| Formula | Space group | Case | Functional | Remark | Result |
|---|---|---|---|---|---|
| amorphous Al0.8Zn0.1Si0.1O1.5 | - | - | ML-r2SCAN+rVV10 | a learned potential made the glass | Young's modulus E 142 GPa |
| Co7Fe40Ta12Y41 glass | - | - | ML-r2SCAN | a learned potential made the glass | ρ 6.8 g cm⁻³ |
| orthorhombic VHo3B7 | No. 63 | - | ML-r2SCAN | - | ωp 1.9 eV |
| amorphous Sn43Ge39W18 oxide | - | - | ML-r2SCAN+rVV10 | a learned potential made the glass | ρ 5.4 g cm⁻³ |
| MgSe0.75Te0.25/In0.6875Ga0.3125As on AlAs0.3125Sb0.6875(001) | - | - | ML-HSE06 with spin–orbit coupling | this method failed a lab check | conduction band offset ΔEc (positive if lower in the first layer) -1.3 eV |
| ML SnSe2 on a Ti (10-10) electrode | - | - | ML-r2SCAN+rVV10 | - | work of adhesion W_adh for rigid separation 7.4 J/m^2 |
| Ti0.8Hf0.2S2 deposited on ML WSe2 | - | - | ML-r2SCAN with hybrid band edges | a learned potential made the glass; this method failed a lab check | electron barrier height 0.0 eV |
| tetragonal Sr2RaF6 | No. 139 | F vacancy defect (Vac_F) | ML-HSE06 | further charges may be stable | acceptor level (−/0) above Ev 8.3 eV |
| Si0.78125Ge0.21875/Si0.90625Sn0.09375 on In0.1875Al0.8125As(001) | - | - | ML-HSE06 with spin–orbit coupling | this method failed a lab check | conduction band offset ΔEc (positive if lower in the first layer) 0.1 eV |
| tetragonal MgNa2H4 | No. 139 | (001) facet | ML-r2SCAN | - | IP 4.5 eV |
| MgO0.73N0.18 deposited on AlGaAs2 | - | - | ML-r2SCAN with hybrid band edges | a learned potential made the glass; this method failed a lab check | electron barrier height 0.2 eV |
| stack with a mixed oxide of cerium (75%) and europium (25%) between amorphous SiO2 and amorphous HfO2 | - | - | ML-r2SCAN | a learned potential made the glass; this method failed a lab check; the HfO2 is largely crystalline | threshold voltage shift ΔVth -0.47 V |
| amorphous As84Sc16 oxide | - | - | ML-r2SCAN | a learned potential made the glass | estimated electronic gap counting tail states 3.4 eV |
| KTlPu2Cl8 | P2/m | - | ML-r2SCAN+rVV10 | - | mh 33 m0 |
| triclinic Tl2Nb2Ta4Na2O17 | No. 2 | - | ML-r2SCAN | - | conduction-band effective mass 1.0 m0 |
| SiO2 with a NbPt overlayer | - | - | ML-r2SCAN | a learned potential made the glass; this method failed a lab check | effective work function (EWF) 4.3 eV |
| orthorhombic MoNbCo2Ba4O12 | No. 65 | - | ML-r2SCAN+U | - | conduction-band effective mass 3 m0 |
| amorphous Ge33In9Se58 | - | - | ML-r2SCAN with HSE06's shift | a learned potential made the glass; this method failed a lab check | estimated optical gap E_opt from Tauc extrapolation 1.2 eV |
| triclinic Ta3Rh | No. 2 | - | ML-HSE06 | - | estimated electronic band gap 0.0 eV |
| amorphous Y0.78Ta0.22O1.72 | - | - | ML-r2SCAN+rVV10 | a learned potential made the glass | ρ 6.0 g cm⁻³ |
| LiF (100)/AlF3 (11-20) stack | - | - | ML-r2SCAN+rVV10 with HSE06 band edges | - | valence band offset ΔEv (positive if lower in the substrate) 1.6 eV |
| trigonal TaIn2ScO6 | No. 149 | - | ML-HSE06 | - | electronic dielectric constant 4.5 |
| rhombohedral Nb6CdRbKCl18 | No. 146 | - | ML-HSE06 | - | estimated electronic band gap 1.5 eV |
| orthorhombic WMg3P4 | No. 31 | (120) facet | ML-r2SCAN+rVV10 | - | E_surf 0.7 J/m^2 |
| AlAsSb (75% Sb)/AlGaSb (43.75% Al) heterojunction (substrate: InP(001)) | - | - | ML-HSE06 with spin–orbit coupling | this method failed a lab check | valence band offset ΔEv (positive if lower in the second layer) -0.5 eV |
| hexagonal V6ScCa3Ge13 | No. 187 | - | ML-r2SCAN | - | ωp 1.7 eV |
| triclinic Ru2SO6 | No. 1 | neutral O vacancy defect (Vac_O), oxygen chemical potential at its upper limit | ML-r2SCAN | - | formation energy E_f 2.8 eV |
| tetragonal RhFe2LaC | No. 123 | - | ML-r2SCAN | - | ωp 2.7 eV |
| TiSi2 (001) [Fddd]/Hf2N2S (0001) | - | - | ML-r2SCAN+rVV10 | this method failed a lab check | work of separation (WoS) 1.9 J/m^2 |
| stack with a mixed oxide of niobium (75%) and lead (25%) between amorphous SiO2 and amorphous HfO2 | - | - | ML-r2SCAN | a learned potential made the glass; this method failed a lab check; the HfO2 is largely crystalline | threshold voltage shift ΔVth -0.36 V |
| Zr2Zn3Ga | Fmmm | - | ML-r2SCAN | - | ΔHf -0.5 eV per atom |
| SiO2 with a NbY overlayer | - | - | ML-r2SCAN | a learned potential made the glass | work of adhesion Wad for rigid separation 3.0 J/m^2 |